Surrogate-model predictions

Pmmn RuB2(110) on Pbcn V2C(010) / ML-estimated r²SCAN+rVV10 / interfacial work of separation: 4.59 J/m^2
tetragonal TaMoN(001) on a B2 TbMg(100) substrate / ML-estimated r²SCAN+rVV10 / interfacial work of separation: 2.25 J/m^2
cubic Nb3Pt(111) on an orthorhombic AgCu2PS4(010) substrate / ML-estimated r²SCAN+rVV10 (remark: this method failed a lab check: work of separation) / interfacial work of separation: 3.38 J/m^2
bcc W(110) on a bcc Cr(110) substrate / ML-estimated r²SCAN+rVV10 / interfacial work of separation: 4.6 J/m^2